All results below come from a machine-learned surrogate that estimates what the named method would give; none is a calculation or measurement. Some random noise has been added.

The relaxed work of adhesion obtained with ML-r2SCAN+rVV10 for Ir(111) on ZnGa2O4(001) with F at a coverage of 0.43 ML trapped beneath the film (remark: this method failed a lab check: a work of adhesion's change between two substrates) is 1.07 J m-2.
For a system consisting of the dopant-decorated vacancy SnAl3V in Ge (remark: all defects neutral), the ML-HSE06 overall binding energy is about 2.0 eV.
For a system consisting of Rh(001) deposited over Cl impurities at 4.7e14 cm⁻² on SnO2(110) (remark: this method failed a lab check: a work of adhesion's change between two substrates), the ML-r2SCAN+rVV10 film-substrate work of separation (including relaxation, with the impurity remaining on the surface where it is more stable) is 0.6 J m-2.
What does ML-r2SCAN give for the segregation energy (energy change on moving the dopant from inside the semiconductor to its most stable interface site) of a substitutional Ga atom at the interface between BaGe6 and Si(001) (remark: an idealized interface)? -1.09 eV.
What does ML-HSE06 give for the pairing energy (energy cost of separating the pair) for neutral pair from neutral constituents of Cr on Si's site next to interstitial Ni in zinc-blende SiGe (F-43m, an ordered alloy)? 1.60 eV.
Going by ML-HSE06, the binding energy (positive if they attract) (between neutral defects) for a pair made of a Sc interstitial defect and an Ag atom occupying an Al lattice site in alpha-alumina should be 8.7 eV.
In the case of Ag on Al's site next to P on O's site in rhombohedral LaAlO3 (R-3c), the binding energy E_b (neutral pair from neutral constituents, > 0 is attractive) from ML-HSE06 is about 1.3 eV.
For the complex formed by a substitutional Ag dopant and a substitutional Ag dopant (Ag_C–Ag_C) in diamond (C), we find the ML-HSE06 binding energy of the complex (positive = bound) for neutral pair from neutral constituents to be about 0.1 eV.
